{"compound": "rhombohedral Ba₃ZnY₂Nb₂O₁₂", "space_group": "R3, no. 146", "method": "ML-r2SCAN", "static dielectric constant κ": 43.7}
{"compound": "triclinic Sm₃YC₂S₂O₁₄", "space_group": "P1̄, no. 2", "method": "ML-r2SCAN", "static dielectric constant κ": 10.3}
{"compound": "Sr3TiPb2O9", "space_group": "Cmmm", "method": "ML-r²SCAN+U and HSE06", "static dielectric constant κ": 45.2}
{"compound": "schafarzikite-type NiSb₂O₄", "method": "ML-r²SCAN+U and HSE06", "static dielectric constant κ": 9.5}
{"compound": "orthorhombic MgCdS₂", "space_group": "Pna2₁, no. 33", "method": "ML-r2SCAN", "static dielectric constant κ": 7.5}
{"compound": "orthorhombic CaZnSnN₂", "space_group": "Pbca, no. 61", "method": "ML-r²SCAN and HSE06", "static dielectric constant κ": 17.4}
{"compound": "orthorhombic Sr₃Ho₆Al₃Ga₅S₂₄", "space_group": "Pna2₁, no. 33", "method": "ML-r²SCAN and PBEsol+U", "static dielectric constant κ": 14.2}
{"compound": "triclinic SrNb₄Ge₂SeO₁₅", "space_group": "P1̄, no. 2", "method": "ML-r2SCAN", "static dielectric constant κ": 23.8}
{"compound": "trigonal Zr₃SnO₈", "space_group": "P3̄m1, no. 164", "method": "ML-r2SCAN", "static dielectric constant κ": 33.3}
{"compound": "rhombohedral AgPF₆", "space_group": "R3̄, no. 148", "method": "ML-r2SCAN", "static dielectric constant κ": 4.99}
{"compound": "tetragonal La₂MoO₆", "space_group": "I4̄2m, no. 121", "method": "ML-r2SCAN", "static dielectric constant κ": 13.7}
{"compound": "tetragonal Ca₂HgF₆", "space_group": "P4₂/mnm, no. 136", "method": "ML-r2SCAN", "static dielectric constant κ": 7.2}
{"compound": "monoclinic LaIn₃O₆", "space_group": "C2/c, no. 15", "method": "ML-r2SCAN", "static dielectric constant κ": 14.4}
{"compound": "rhombohedral Li₂Nb₄O₁₁", "space_group": "R3̄c, no. 167", "method": "ML-r2SCAN", "static dielectric constant κ": 71}
{"compound": "triclinic YNiO₃", "space_group": "P1̄, no. 2", "method": "ML-r²SCAN+U, with HSE06's ε∞", "static dielectric constant κ": 16.3}
{"compound": "rhombohedral NaAg₃Sc₄S₈", "space_group": "R3̄m, no. 166", "method": "ML-r2SCAN", "static dielectric constant κ": 24.6}
{"compound": "monoclinic Cd₂V₂O₇", "space_group": "P2₁/c, no. 14", "method": "ML-r²SCAN+U and HSE06", "static dielectric constant κ": 10.1}
{"compound": "orthorhombic GdDy₂InO₆", "space_group": "Cmme, no. 67", "method": "ML-r2SCAN", "static dielectric constant κ": 16.6}
{"compound": "triclinic KLaCu₂Sc₂O₆", "space_group": "P1, no. 1", "method": "ML-HSE06", "static dielectric constant κ": 15.7}
{"compound": "orthorhombic Hf₃O₃N₂", "space_group": "Cmcm, no. 63", "method": "ML-r2SCAN", "static dielectric constant κ": 16.7}
{"compound": "monoclinic Rb₂Hf₆O₁₃", "space_group": "C2/m, no. 12", "method": "ML-r²SCANh", "static dielectric constant κ": 13.5}
{"compound": "Ra2B2O5", "space_group": "P21/c", "method": "ML-r2SCAN", "static dielectric constant κ": 9.4}
{"compound": "hexagonal Zn₃TiO₅", "space_group": "P6₃/mmc, no. 194", "method": "ML-r2SCAN", "static dielectric constant κ": 30.0}
{"compound": "orthorhombic SrMo₂O₇", "space_group": "Cmc2₁, no. 36", "method": "ML-r2SCAN", "static dielectric constant κ": 36.5}